ML estimates for possibly hypothetical materials.

[ML-r²SCAN] Mg5Pt2Bi [I4/mcm, #140]: average linear thermal expansion coefficient at 300 K = 16.6 ppm/K
[ML-r2SCAN, quasi-harmonic to first order] Y2Co2C3 [C2/m, #12]: mean linear thermal expansion coefficient at 300 K from r2SCAN = 7.3 ppm/K
[ML-r2SCAN, quasi-harmonic to first order] Cu3Bi [I-43d, #220]: mean linear thermal expansion coefficient at 300 K from r2SCAN = 21.9 ppm/K
[ML-r2SCAN, quasi-harmonic to first order] Sm4CoNi [Pmc2_1, #26]: mean linear thermal expansion coefficient at 300 K from r2SCAN = 10.4 ppm/K
[ML-r2SCAN+rVV10] ZnSnAg2 [I-42d, #122]: average linear thermal expansion coefficient at 300 K = 19.4 ppm/K
[ML-r²SCAN] BeInGa3S7 [P6_3/mmc, #194]: average linear thermal expansion coefficient at 300 K = 8.5 ppm/K
[ML-r2SCAN, quasi-harmonic to first order] Y4In3Pd10 [R-3, #148]: mean linear thermal expansion coefficient at 300 K from r2SCAN = 13.1 ppm/K
[ML-r2SCAN, quasi-harmonic to first order] RaO [F-43m]: mean linear thermal expansion coefficient at 300 K from r2SCAN = 5.2 ppm/K
[ML-r2SCAN+rVV10] Tb3SbTe6 [R-3m, #166]: average linear thermal expansion coefficient at 300 K = 12.5 ppm/K
[ML-r2SCAN, quasi-harmonic to first order] antiperovskite Sm3AlC: mean linear thermal expansion coefficient at 300 K from r2SCAN = 7.9 ppm/K
[ML-r2SCAN, quasi-harmonic to first order] Y2Ge2O7 [C2/m, #12]: mean linear thermal expansion coefficient at 300 K from r2SCAN = 1.8 ppm/K
[ML-r2SCAN, quasi-harmonic to first order] Sr5V2Ag2Sn2Sb3 [P-62m, #189]: mean linear thermal expansion coefficient at 300 K from r2SCAN = 14.9 ppm/K
[ML-r2SCAN, quasi-harmonic to first order] Y6Ge4CrTe [Cmcm, #63]: mean linear thermal expansion coefficient at 300 K from r2SCAN = 12.6 ppm/K
[ML-r²SCAN] MnRhPtAl [I-4m2]: average linear thermal expansion coefficient at 300 K = 9.4 ppm/K
[ML-r²SCAN] Fe5RuBe2 [I4/mcm, #140]: average linear thermal expansion coefficient at 300 K = 10.2 ppm/K
[ML-r2SCAN+rVV10] GeTe [Fm-3m]: average linear thermal expansion coefficient at 300 K = 22.1 ppm/K
[ML-r²SCAN] ordered Cd0.25Mg0.75S [P-43m, #215]: average linear thermal expansion coefficient at 300 K = 5.0 ppm/K
[ML-r²SCAN] Mn5Si3 [P6_3/mcm, #193]: average linear thermal expansion coefficient at 300 K = 11.7 ppm/K
[ML-r²SCAN] AlCo3 [I-4m2, #119]: average linear thermal expansion coefficient at 300 K = 11.2 ppm/K
[ML-r2SCAN, quasi-harmonic to first order] Li6LaAs3 [P6_3mc, #186]: mean linear thermal expansion coefficient at 300 K from r2SCAN = 21.7 ppm/K
[ML-r2SCAN, quasi-harmonic to first order] LuHfO3F [P2_1, #4]: mean linear thermal expansion coefficient at 300 K from r2SCAN = 6.9 ppm/K
[ML-r2SCAN, quasi-harmonic to first order] SnSe [F-43m, #216]: mean linear thermal expansion coefficient at 300 K from r2SCAN = 9.0 ppm/K
[ML-r2SCAN, quasi-harmonic to first order] YbMnSb2 [P4/nmm, #129]: mean linear thermal expansion coefficient at 300 K from r2SCAN = 16.5 ppm/K
[ML-r2SCAN, quasi-harmonic to first order] La3YSn2Ge4 [Im-3m, #229]: mean linear thermal expansion coefficient at 300 K from r2SCAN = 16.3 ppm/K
[ML-r2SCAN, quasi-harmonic to first order] Sm2Ir2Mn [Immm, #71]: mean linear thermal expansion coefficient at 300 K from r2SCAN = 9.8 ppm/K
[ML-r2SCAN, quasi-harmonic to first order] Y2Mn2O5 [Pbam, #55]: mean linear thermal expansion coefficient at 300 K from r2SCAN = 9.9 ppm/K
[ML-r²SCAN] Lu3Cu4Ge4 [Immm, #71]: average linear thermal expansion coefficient at 300 K = 12.8 ppm/K
[ML-r²SCAN] YFeAg3 [I4mm, #107]: average linear thermal expansion coefficient at 300 K = 15.8 ppm/K
[ML-r2SCAN, quasi-harmonic to first order] Sc2NbC2Se [P-3m1, #164]: mean linear thermal expansion coefficient at 300 K from r2SCAN = 9.0 ppm/K
[ML-r2SCAN, quasi-harmonic to first order] K2GeO3 [Cmc2_1, #36]: mean linear thermal expansion coefficient at 300 K from r2SCAN = 19.9 ppm/K
[ML-r2SCAN, quasi-harmonic to first order] KZnScS3 [I2_13, #199]: mean linear thermal expansion coefficient at 300 K from r2SCAN = 18.3 ppm/K
[ML-r²SCAN] NdScNi9P6 [Pm, #6]: average linear thermal expansion coefficient at 300 K = 11.9 ppm/K